Approximate values from a learned model for materials that may not exist

monoclinic RaSrC2O6 in C2/c was studied in ML-r²SCAN, where its vibrational free energy (600 K) equals -35 meV/atom.
Within ML-r2SCAN+U, MnAlVO4 in Imma is found to have a vibrational free energy (600 K) of -17 meV/atom.
tetragonal Cu2Ga4AlLuGeS2 in I-4 was studied in ML-r2SCAN+rVV10, where its vibrational free energy (600 K) equals -154 meV/atom.
orthorhombic CrGaCuO4 in Imma was studied in ML-r2SCAN+U, where its vibrational free energy (600 K) equals -32 meV/atom.
Within ML-r²SCAN, Nb6Ag3AsP2 in Pmmn is found to have a vibrational free energy (600 K) of -141 meV/atom.
cubic Cr4CoCuSe4S4 in F-43m was studied in ML-r²SCAN, where its vibrational free energy (600 K) equals -124 meV/atom.
Within ML-r²SCAN, orthorhombic PtCoCuS4 in Imma is found to have a vibrational free energy (600 K) of -89 meV/atom.
Sc4Ir2Ag in R-3m was studied in ML-r²SCAN, where its vibrational free energy (600 K) equals -174 meV/atom.
Within ML-r²SCAN, tetragonal SnTiO3 in P4mm is found to have a vibrational free energy (600 K) of -76 meV/atom.
Within ML-r2SCAN+rVV10, monoclinic In3Sc2LaSe6 in C2/m is found to have a vibrational free energy (600 K) of -226 meV/atom.
Ba4TeSe3 in P2/c was studied in ML-r2SCAN+rVV10, where its vibrational free energy (600 K) equals -242 meV/atom.
Within ML-r²SCAN, BaCa6Mg3Zn2P8 in Pm is found to have a vibrational free energy (600 K) of -128 meV/atom.
Within ML-r2SCAN+U, orthorhombic Pt2PdCoSe6 in Cmmm is found to have a vibrational free energy (600 K) of -160 meV/atom.
orthorhombic Zn2SiO4 in Pnma was studied in ML-r2SCAN+U, where its vibrational free energy (600 K) equals -26 meV/atom.
monoclinic Cr3TlSe5 in C2/m was studied in ML-r²SCAN, where its vibrational free energy (600 K) equals -174 meV/atom.
Within ML-r2SCAN+rVV10, orthorhombic SiAs2S5 in P212121 is found to have a vibrational free energy (600 K) of -124 meV/atom.